Machine-learning estimates, not calculations

We ran surrogate HSE06 on a complex of germanium in place of one magnesium atom and rhenium at a magnesium site in MgO (space group Fm-3m) (remark: shallow levels aren't counted) and found that its +3/+1 ionization level above the VBM is 3.6 eV.
When sulfur substituting for nitrogen beside substitutional calcium on the silicon sublattice in β-Si3N4 (space group P63/m) is calculated with ML-estimated HSE06 (remark: shallow levels aren't counted), the -1/-3 level relative to the VBM is 5.55 eV.
When the -2 state of the Ni_Si–V_Si complex in SiC (3C) is calculated with ML-estimated HSE06, the migration enthalpy is 3.8 eV.
We ran ML-estimated r2SCAN on migration of interstitial Ta in Sc2O3 (space group Ia-3) (bixbyite, charge +2) and found that its migration barrier is 2.33 eV.
We ran surrogate HSE06 on the 1NN complex of one N atom in place of a host O atom with substitutional Be on the In site in bixbyite In2O3 (space group Ia-3) (remark: shallow levels aren't counted) and found that its depth of the +3/+2 level below the CBM is 1.38 eV.
When a complex of Hf occupying one Zr site and In at a site normally held by Zr at nearest-neighbour separation in m-ZrO2 is calculated with ML-HSE06 (remark: shallow levels aren't counted), the transition level above valence band (+1/0) is 0.41 eV.
We ran ML-predicted HSE06 on a complex of a Zn_W substitution and interstitial Cl in bulk 2H-WS2 and found that its Fermi-level-dependent binding energy at the valence band's top is 1.16 eV.
We ran ML-predicted HSE06 on a complex of substitutional Be on the Ge sublattice and a Ga_Si substitution in zinc-blende SiGe (space group F-43m) (an ordered alloy) and found that its fixed-charge binding energy (q = -2) is -0.42 eV.